All results below come from a machine-learned surrogate that estimates what the named method would give; none is a calculation or measurement. Some random noise has been added.

Result for Zn on Sn's site next to interstitial Ti in rutile SnO2 (P42/mnm), estimated HSE06 level, Eb (energy cost of separating the pair) for neutral defects: about 5.74 eV.
The estimated r2SCAN functional places the separation energy per unit area (after relaxation, impurity kept on the side that minimizes the energy) for the Ru (0001)/delafossite-structured PdCoO₂ (01-12) interface after the addition of carbon at an areal density of 10.2 nm^-2 (remark: not checked against measurements) at about 2.5 J/m².
[estimated HSE06] The Eb (neutral defects, positive = bound) for Y on Ge's site next to interstitial Zr in zinc-blende SiGe (F-43m, an ordered alloy) is about 2.28 eV.
For the impurity-modified work of separation for a film of Al (111) on Nb-terminated aluminium diboride-structured NbB₂ (0001) with 6.9 oxygen atoms per square nanometre at the interface (remark: not checked against measurements), the estimated r2SCAN value is 1.5 J/m².
What does estimated r2SCAN give for the interface segregation energy of the YGe/Si (001) heterointerface hosting the Pt_i defect (remark: an idealized interface)? -2.94 eV.
For substitutional gallium on the Si site placed at the Ta₂Si-on-Si (001) interface (remark: an idealized interface), estimated r2SCAN gives the interfacial segregation energy as -1.3 eV.
For the binding energy Eb for neutral pair from neutral constituents (energy cost of separating the pair) for the N-Zr pair (NGe–ZrGe) in diamond-cubic germanium (Fd-3m), the estimated HSE06 value is 3.09 eV.
Turning to a vacancy–Zr defect pair (VGe–ZrGe) in zinc-blende SiGe (chemically ordered alloy), the estimated HSE06 E_b (neutral defects, energy released on pairing) amounts to 2.8 eV.
If you need the binding energy (positive if they attract) (between neutral defects) for an interstitial lithium atom next to an interstitial palladium atom (Li_i–Pd_i) in zinc-blende SiGe (F-43m, #216, an ordered alloy), estimated HSE06 gives 0.88 eV.
Estimated HSE06 pair dissociation energy (energy needed to split the neutral pair into isolated neutral defects) for an added silver atom on top of the layer and the copper adatom in adjacent positions in the single-layer WS₂ lattice: 0.91 eV.
For Nb at an interstitial site paired with vanadium at an interstitial site in diamond (C), we find the estimated HSE06 binding energy (positive if they attract) (between neutral defects) to be 5.0 eV.
Within estimated HSE06, the binding energy of the complex (neutral defects, isolated defects minus complex) for the niobium-tungsten pair (Nb(i)–W(i)) in o-hafnium(IV) oxide (Pca21) comes to 1.1 eV.
The relaxed interfacial work of separation for TiN (001) deposited over 6.0 atoms of boron per square nanometre on Mo-terminated A15-structured Mo₃Si (110) (remark: this method has passed no lab check, and failed one on pairs that react), according to estimated r2SCAN+rVV10, is 2.2 J/m².
For Ag (111) bonded to SiO₂ (111) (α-cristobalite type) with 2.9 atoms/nm² of boron in between (remark: this method failed a lab check: a work of adhesion's change between two substrates), the estimated r2SCAN+rVV10 interfacial work of separation (both surfaces relaxed, impurity retained by the one that binds it more strongly) is 0.77 J/m².
With exchange and correlation described by estimated HSE06, the binding energy (positive if they attract) (between neutral defects) for tellurium on a lattice site neighboring a sulfur interstitial in diamond-cubic germanium is about 0.67 eV.
